NaHf₂N₃ (space group Cmcm, orthorhombic) by ML-DFT (r2SCAN) → mh 0.70 m_0
C₅H₆BrClAs₄ (space group C2/c, monoclinic) by ML-r²SCAN+rVV10 → mh 3.4 m_0
ZnSi₈O₄Cl₄·4H₂O (space group P1̄, triclinic) by ML-r²SCAN+rVV10 → mh 3.8 m_0
SmCo(SO₃)₂Cl (space group P1̄, triclinic) by ML-r²SCAN+U → mh 7.9 m_0
LaSbO4 (space group P21/c) by ML-r²SCAN+rVV10 → mh 4.0 m_0
NiSnO₃ (space group R3̄c, rhombohedral) by ML-DFT (r2SCAN) → mh 4.2 m_0
SrPbHf₂O₆ (space group Imm2, orthorhombic) by ML-r²SCAN+U → mh 1.37 m_0
NaLaPbF₆ (space group Pbcm, orthorhombic) by ML-DFT (r2SCAN) → mh 3.4 m_0
KBa₄InBO₃F₉ (space group P1̄, triclinic) by ML-DFT (r2SCAN) → mh 13.2 m_0
CsDyBi₂Se₂S₃ (space group R3̄m, rhombohedral) by ML-r²SCAN+rVV10 → mh 1.08 m_0
Ac₂MgTiS₆ (space group C2/m, monoclinic) by ML-DFT (r2SCAN) → mh 0.68 m_0
CaCu₃O₄ (space group P2/m, monoclinic) by ML-DFT (r2SCAN) → mh 1.24 m_0